Values estimated by a neural network for real and hypothetical materials (not simulated directly)

Compound	Theory	Remark	E_form [eV per atom]
amorphous arsenic-tellurium-selenium (36 at.% As, 15 at.% Te and 49 at.% Se)	ML-r2SCAN+D3	a learned potential made the glass	0.01
amorphous La24.6Si11Y2.3O62.2	ML-r²SCAN	a learned potential made the glass	-3.47
amorphous Sb19S53Se28	ML-r2SCAN+D3	a learned potential made the glass	0.00
amorphous germanium-antimony-tellurium (15 at.% Ge, 20 at.% Sb and 65 at.% Te)	ML-r2SCAN+D3	a learned potential made the glass	0.03
amorphous arsenic-antimony-selenium (25 at.% As, 14 at.% Sb and 61 at.% Se)	ML-r2SCAN+D3	a learned potential made the glass	-0.07
amorphous Si20.8Al8.9Ta4.4O65.9	ML-r²SCAN	a learned potential made the glass	-2.95
amorphous Si23Ti10.3O66.7	ML-r²SCAN	a learned potential made the glass	-2.94
amorphous gallium-silicon-antimony-sulfur (12 at.% Ga, 46 at.% Si, 25 at.% Sb and 17 at.% S)	ML-r2SCAN+D3	a learned potential made the glass	-0.16
amorphous Sb17Ge11Si4Se68	ML-r2SCAN+D3	a learned potential made the glass	-0.18
amorphous Si45Al44La11 oxide	ML-r²SCAN	a learned potential made the glass	-3.10
amorphous Si27.6Ta4.9O67.5	ML-r²SCAN	a learned potential made the glass	-2.93
amorphous Si90Al10 oxynitride with 21% N	ML-r²SCAN	a learned potential made the glass	-2.45
amorphous Si80Ta17Mg3 oxide	ML-r²SCAN	a learned potential made the glass	-2.92
amorphous Al18.2Ge18.2O63.6	ML-r²SCAN	a learned potential made the glass	-2.58
amorphous Si16.9Mg9.2La7.3Al5O61.5	ML-r²SCAN	a learned potential made the glass	-3.14
amorphous germanium-arsenic-selenium (14 at.% Ge, 28 at.% As and 58 at.% Se)	ML-r2SCAN+D3	a learned potential made the glass	-0.08
amorphous germanium-arsenic-selenium-sulfur (23 at.% Ge, 32 at.% As, 10 at.% Se and 35 at.% S)	ML-r2SCAN+D3	a learned potential made the glass	-0.10
amorphous Sb84Ti10La6 oxide	ML-r²SCAN	a learned potential made the glass	-1.96
amorphous Si86Mg8Al6 oxide	ML-r²SCAN	a learned potential made the glass	-2.92
amorphous Si30.4Al7.6O41.5N20.5	ML-r²SCAN	a learned potential made the glass	-2.23
amorphous silicon-antimony-tellurium-selenium (21 at.% Si, 18 at.% Sb, 4 at.% Te and 57 at.% Se)	ML-r2SCAN+D3	a learned potential made the glass	-0.30
amorphous Al20.5Sc12.1Mg9.2O58.2	ML-r²SCAN	a learned potential made the glass	-3.23
amorphous germanium-arsenic-tellurium (13 at.% Ge, 28 at.% As and 59 at.% Te)	ML-r2SCAN+D3	a learned potential made the glass	0.10
amorphous indium-germanium-arsenic-sulfur (7 at.% In, 18 at.% Ge, 29 at.% As and 46 at.% S)	ML-r2SCAN+D3	a learned potential made the glass	-0.18
amorphous Ge13Te87	ML-r2SCAN+D3	a learned potential made the glass	0.10
amorphous Zn37Si34La29 oxide	ML-r²SCAN	a learned potential made the glass	-2.88
amorphous gallium-antimony-selenium-oxygen (11 at.% Ga, 10 at.% Sb, 57 at.% Se and 22 at.% O)	ML-r2SCAN+D3	a learned potential made the glass	-0.48
amorphous Si16.6Sc10.5Ta6.8O66	ML-r²SCAN	a learned potential made the glass	-3.13
amorphous Si21.8Ti9.6Ta1.7O66.9	ML-r²SCAN	a learned potential made the glass	-2.94
amorphous La19.6Y18.7Ti5.2O33.9N22.6	ML-r²SCAN	a learned potential made the glass	-2.47
amorphous Sc48Sb42Ta10 oxide	ML-r²SCAN	a learned potential made the glass	-2.66
amorphous arsenic-antimony-selenium (13 at.% As, 32 at.% Sb and 55 at.% Se)	ML-r2SCAN+D3	a learned potential made the glass	-0.13